Estimates for ideal, clean interfaces

We ran estimated r²SCAN+rVV10 on a cubic Al(100)/cubic ScNi2(110) junction and found that its work of separation is 3.8 J/m2. When a hexagonal Hf5Ge3(10-10)/tetragonal ZnGeP2(110) junction is calculated with estimated r²SCAN+rVV10 (remark: this method failed a lab check: work of separation), the work of separation is 2.97 J/m2. We ran estimated r²SCAN+rVV10 on a cubic VTc(111)/rhombohedral HgIn(01-12) junction and found that its work of separation is 2.91 J/m2. We ran estimated r²SCAN+rVV10 on F-43m ZnTe(110) on Fd-3m Lu2Sn2O7(110) and found that its work of separation is 0.48 J/m2. We ran estimated r²SCAN+rVV10 on Pm-3m TiRu(100) on I4/m Nb5Te4(100) and found that its work of separation is 2.16 J/m2. When P63/mmc Re(0001) on I41md NbP(001) is calculated with estimated r²SCAN+rVV10, the work of separation is 4.78 J/m2. When a cubic MgCu2(110)/orthorhombic Si2CN4(100) junction is calculated with estimated r²SCAN+rVV10 (remark: this method failed a lab check: work of separation), the work of separation is 1.56 J/m2. When P-421c Pd4Se(100) on I41/amd TiO2(101) is calculated with estimated r²SCAN+rVV10 (remark: this method failed a lab check: work of separation), the work of separation is 1.04 J/m2. We ran estimated r²SCAN+rVV10 on Bi(0001) bonded to fluorite-type CeO2(111) (remark: this method failed a lab check: a work of adhesion's change between two substrates) and found that its work of separation is 0.38 J/m2. When P63/mmc WB2(0001) on F-43m ZnS(111)A is calculated with estimated r²SCAN+rVV10 (remark: this method failed a lab check: work of separation), the work of separation is 2.02 J/m2. We ran estimated r²SCAN+rVV10 on a TaN(10-10) [P-6m2]/tetragonal CuGaSe2(103) junction (remark: this method failed a lab check: work of separation) and found that its work of separation is 0.56 J/m2. We ran estimated r²SCAN+rVV10 on a cubic ThSe(100)/SnSe(100) [Pnma] junction (remark: this method failed a lab check: work of separation) and found that its work of separation is 0.69 J/m2.